Estimates for ideal, clean interfaces

{"formula": "MoTe2(0001) [P63/mmc] covered by SrV2O6(001) [Pnma]", "xc": "ML-r²SCAN+rVV10", "work of separation W_sep [J/m^2]": 0.28}
{"formula": "Pb(001) bonded to α-silicon nitride-type Si3N4(10−10)", "xc": "ML-r²SCAN+rVV10", "remark": "this method failed its lab check", "work of separation W_sep [J/m^2]": 1.26}
{"formula": "I41/a SrWO4(101) on I-42d CuInTe2(110)", "xc": "ML-r²SCAN+rVV10", "work of separation W_sep [J/m^2]": 0.42}
{"formula": "Cr2O3(0001) [R-3c] covered by BN(0001) [P63/mmc]", "xc": "ML-r²SCAN+rVV10", "work of separation W_sep [J/m^2]": 0.44}
{"formula": "Pm-3m FeNi3(110) on P-62m TaN(10-10)", "xc": "ML-r²SCAN+rVV10", "work of separation W_sep [J/m^2]": 4.01}
{"formula": "K3As(0001) [P63/mmc] covered by TaGe2(0001) [P6222]", "xc": "ML-r²SCAN+rVV10", "remark": "this method failed a lab check: work of separation", "work of separation W_sep [J/m^2]": 0.73}
{"formula": "NiTe2(0001) [P-3m1] covered by NbAs2(20-1) [C2/m]", "xc": "ML-r²SCAN+rVV10", "work of separation W_sep [J/m^2]": 0.83}
{"formula": "Im-3m W(110) on Pa-3 PdSb2(110)", "xc": "ML-r²SCAN+rVV10", "work of separation W_sep [J/m^2]": 3.48}
{"formula": "GeS(100) [Pnma] covered by BeO(11-20) [P63mc]", "xc": "ML-r²SCAN+rVV10", "work of separation W_sep [J/m^2]": 0.34}
{"formula": "RuSi(110) [P213] covered by Ru(0001) [P63/mmc]", "xc": "ML-r²SCAN+rVV10", "remark": "this method failed a lab check: work of separation", "work of separation W_sep [J/m^2]": 4.47}
{"formula": "R-3m PtTe(0001) on R-3 Mo3Te4(01-12)", "xc": "ML-r²SCAN+rVV10", "work of separation W_sep [J/m^2]": 0.3}
{"formula": "PbBr2(001) [Pnma] covered by InSe(0001) [R3m]", "xc": "ML-r²SCAN+rVV10", "work of separation W_sep [J/m^2]": 0.19}